Machine-learning estimates, not calculations

According to surrogate r2SCAN+rVV10, a Ta₂C(0001)/HfH₂(112) junction has a work of separation W_sep of 3.15 J m⁻².
At the surrogate r2SCAN+rVV10 level, Pm-3m LaMg(111) on Pm-3m PbTiO3(110) (remark: this method failed a lab check: work of separation) shows a work of separation W_sep of 2.44 J m⁻².
According to surrogate r2SCAN+rVV10, Pm-3m TbMg(100) on Pna21 CdP2(100) (remark: this method failed a lab check: work of separation) has a work of separation W_sep of 2.26 J m⁻².
At the surrogate r2SCAN+rVV10 level, an Ag₂SiO₃(011)/Sr₂NI(10-14) junction shows a work of separation W_sep of 1.45 J m⁻².